Properties predicted by machine learning for materials that may not exist (not first-principles results)

Crystal & Symmetry & System & Method & Remark & Result \\
\hline
Rb5SiAs3 & Pnma & - & ML-r2SCAN+rVV10 & - & estimated energy band gap 1.03 eV \\
PrSnB & Cmcm & (130) facet & ML-r2SCAN+rVV10 & - & surface energy σ 1.05 J m⁻² \\
LaAu on amorphous ZrO2 & - & - & ML-DFT-r2SCAN & a learned potential made the glass & work of adhesion W_ad for rigid separation 3.22 J m⁻² \\
SrIrIn3 & P321 & - & ML-DFT-r2SCAN & - & estimated energy band gap 0.00 eV \\
La2WO6 & P42/mnm & - & ML-DFT-r2SCAN & - & hole effective mass 2.65 m_0 \\
non-crystalline Hf0.71Ti0.25Nb0.04O2.02 & - & - & ML-DFT-r2SCAN & a learned potential made the glass & ε(0) 21.4 \\
amorphous Zn55Sn24Si21 oxide & - & - & ML-DFT-r2SCAN & a learned potential made the glass & ε(0) 11.4 \\
hexagonal NiSb(10-11)/cubic MgAu(100) & - & - & ML-r2SCAN+rVV10 & this method failed a lab check & work per unit area to separate the interface into two free surfaces 2.32 J m⁻² \\
non-crystalline Si0.73Nb0.14La0.13O2 & - & - & ML-r2SCAN+rVV10 & a learned potential made the glass & formation energy -3.05 eV per atom \\
RaThN2 & R-3m & - & ML-r2SCAN+rVV10 & - & modulus of rigidity (G) 56 GPa \\
Ti4CN & Imma & (011) facet & ML-DFT-r2SCAN & - & surface energy σ 2.33 J m⁻² \\
Cd2SiO4 & Pnma & (101) facet, from the bulk band edges & ML-DFT-r2SCAN & - & ionisation energy 6.13 eV \\
NbFeZn & P-62m & (10-11) surface & ML-DFT-r2SCAN & - & electron work function 4.11 eV \\
TmNbSi & P4/nmm & - & ML-DFT-r2SCAN & - & modulus of rigidity (G) 54 GPa \\
rhombohedral RbDyO2(10-14)/cubic Bi2Sn2O7(110) heterojunction & - & - & ML-r2SCAN+rVV10 with HSE06 band edges & 4f levels left out & valence band offset E_v(film) − E_v(substrate) 0.45 eV \\
ZrPt3Al2 & P63/mmc & (10-10) surface & ML-DFT-r2SCAN & - & E_ad of H using r²SCAN -0.72 eV \\
NiCrO4 & P-1 & neutral Ni-site vacancy, in the nickel-rich limit & ML-DFT-r2SCAN & - & energy of formation 4.94 eV \\
BaFeAsO & P4/nmm & (102) surface & ML-DFT-r2SCAN & - & surface energy σ 0.64 J m⁻² \\
NdZnB5O10 & P21/c & - & ML-DFT-r2SCAN & - & E_form -2.72 eV per atom \\
Sc3CoNi3 & C2/m & - & ML-DFT-r2SCAN & - & E_form -0.35 eV per atom \\
C12H13NO3RuSi & P-1 & - & ML-r2SCAN+rVV10 & - & bulk modulus 11.6 GPa \\
MgZn2(BO3)2 & P-1 & - & ML-DFT-r2SCAN & without LO-TO splitting & ω_max(Γ) 1315 cm⁻¹ \\
LaGaO3 & R-3c & - & ML-DFT-r2SCAN & - & static relative permittivity 33.0 \\
Zn2BeO3 & Cc & - & ML-DFT-HSE06 & - & E_form -1.95 eV per atom \\